Approximate values from a learned model for known or invented materials (not calculations):

[ML-DFT-r2SCAN] melt-quenched amorphous NiCuSiB (atomic ratio Ni:Cu:Si:B = 41:9:22:28) (remark: a learned potential made the glass; the modulus is about 15% above a fully relaxed glass's): Young modulus = 158 GPa
[ML-r2SCAN+rVV10] melt-quenched amorphous Hf–Sc–O (31.9 at.% Hf, 1.7 at.% Sc and 66.4 at.% O) (remark: a learned potential made the glass): Young modulus = 151 GPa
[ML-r2SCAN+rVV10] melt-quenched amorphous TiGeSeS (atomic ratio Ti:Ge:Se:S = 24:25:41:10) (remark: a learned potential made the glass): Young modulus = 41.7 GPa
[ML-r2SCAN+rVV10] melt-quenched amorphous Bi–Pb–O (23.8 at.% Bi, 20.3 at.% Pb and 55.9 at.% O) (remark: a learned potential made the glass): Young modulus = 30.5 GPa
[ML-r2SCAN+rVV10] melt-quenched amorphous Hf–Mg–O–N (31.1 at.% Hf, 7.8 at.% Mg, 43.4 at.% O and 17.7 at.% N) (remark: a learned potential made the glass): Young modulus = 156 GPa
[ML-r2SCAN+rVV10] melt-quenched amorphous Hf–K–W–O (16.2 at.% Hf, 9.9 at.% K, 9.2 at.% W and 64.8 at.% O) (remark: a learned potential made the glass): Young modulus = 56 GPa
[ML-DFT-r2SCAN] a-LaP (atomic ratio La:P = 84:16) (remark: a learned potential made the glass; the modulus is about 15% above a fully relaxed glass's): Young modulus = 33.8 GPa
[ML-r2SCAN+rVV10] melt-quenched amorphous Hf–Zr–Al–O–N (31.4 at.% Hf, 5.4 at.% Zr, 1.9 at.% Al, 30.6 at.% O and 30.6 at.% N) (remark: a learned potential made the glass): Young modulus = 164 GPa
[ML-r2SCAN+rVV10] amorphous Hf67W30Al3 oxynitride with 50% N (remark: a learned potential made the glass): Young modulus = 145 GPa
[ML-DFT-r2SCAN] amorphous Pb52Hf22Si19B7 (remark: a learned potential made the glass; the modulus is about 15% above a fully relaxed glass's): Young modulus = 44.6 GPa
[ML-DFT-r2SCAN] melt-quenched amorphous CoB (atomic ratio Co:B = 58:42) (remark: a learned potential made the glass; the modulus is about 15% above a fully relaxed glass's): Young modulus = 226 GPa
[ML-r2SCAN+rVV10] amorphous Ge89Ba11 oxide (remark: a learned potential made the glass): Young modulus = 50.5 GPa
[ML-r2SCAN+rVV10] melt-quenched amorphous YScSiSe (atomic ratio Y:Sc:Si:Se = 55:24:15:6) (remark: a learned potential made the glass): Young modulus = 57 GPa
[ML-r2SCAN+rVV10] melt-quenched amorphous BN:H (70 at.% B, 10 at.% N and 20 at.% H, 1.824 g/cc) (remark: a learned potential made the glass): Young modulus = 160 GPa
[ML-r2SCAN+rVV10] melt-quenched amorphous Te–Si–O (19 at.% Te, 14.3 at.% Si and 66.7 at.% O) (remark: a learned potential made the glass): Young modulus = 51.9 GPa
[ML-r2SCAN+rVV10] melt-quenched amorphous Hf–Lu–Si–B–O (23.4 at.% Hf, 8 at.% Lu, 2.1 at.% Si, 1.4 at.% B and 65.1 at.% O) (remark: a learned potential made the glass): Young modulus = 134 GPa
[ML-r2SCAN+rVV10] melt-quenched amorphous Hf–Zr–Mg–O (17.1 at.% Hf, 14.4 at.% Zr, 2.7 at.% Mg and 65.8 at.% O) (remark: a learned potential made the glass): Young modulus = 143 GPa
[ML-r2SCAN+rVV10] melt-quenched amorphous Si–Ge–Ba–O (24.1 at.% Si, 7.8 at.% Ge, 2 at.% Ba and 66 at.% O) (remark: a learned potential made the glass): Young modulus = 58 GPa
[ML-DFT-r2SCAN] amorphous Co56Y26P18 (remark: a learned potential made the glass; the modulus is about 15% above a fully relaxed glass's): Young modulus = 103 GPa
[ML-DFT-r2SCAN] a-NiPd (atomic ratio Ni:Pd = 91:9) (remark: a learned potential made the glass; the modulus is about 15% above a fully relaxed glass's): Young modulus = 123 GPa
[ML-r2SCAN+rVV10] melt-quenched amorphous WAlH (atomic ratio W:Al:H = 53:32:15, 2.170 g/cc) (remark: a learned potential made the glass): Young modulus = 189 GPa
[ML-r2SCAN+rVV10] amorphous C55H13B20Y12 at 2.224 g/cm³ (remark: a learned potential made the glass): Young modulus = 188 GPa
[ML-r2SCAN+rVV10] melt-quenched amorphous TiCNH (atomic ratio Ti:C:N:H = 61:4:10:25, 2.010 g/cc) (remark: a learned potential made the glass): Young modulus = 130 GPa
[ML-r2SCAN+rVV10] melt-quenched amorphous Zn–Si–O (29.9 at.% Zn, 13.4 at.% Si and 56.7 at.% O) (remark: a learned potential made the glass): Young modulus = 82 GPa
[ML-r2SCAN+rVV10] melt-quenched amorphous Y–Bi–O (27.6 at.% Y, 12.4 at.% Bi and 60 at.% O) (remark: a learned potential made the glass): Young modulus = 80 GPa
[ML-r2SCAN+rVV10] melt-quenched amorphous Ta–Ti–O (22 at.% Ta, 7.7 at.% Ti and 70.3 at.% O) (remark: a learned potential made the glass): Young modulus = 96 GPa
[ML-r2SCAN+rVV10] amorphous Pb61Sr33P6 oxide (remark: a learned potential made the glass): Young modulus = 34.2 GPa
[ML-r2SCAN+rVV10] melt-quenched amorphous Si–Hf–O (19 at.% Si, 14.3 at.% Hf and 66.7 at.% O) (remark: a learned potential made the glass): Young modulus = 83 GPa
[ML-r2SCAN+rVV10] melt-quenched amorphous SiTeSe (atomic ratio Si:Te:Se = 19:53:28) (remark: a learned potential made the glass): Young modulus = 15.0 GPa
[ML-DFT-r2SCAN] amorphous Co59Hf21Ni13Fe7 (remark: a learned potential made the glass; the modulus is about 15% above a fully relaxed glass's): Young modulus = 141 GPa
[ML-r2SCAN+rVV10] amorphous B36Al30Y20P14 oxide (remark: a learned potential made the glass): Young modulus = 81 GPa
[ML-r2SCAN+rVV10] melt-quenched amorphous Ge–Hf–O–N (28.7 at.% Ge, 5.9 at.% Hf, 58.3 at.% O and 7.2 at.% N) (remark: a learned potential made the glass): Young modulus = 70 GPa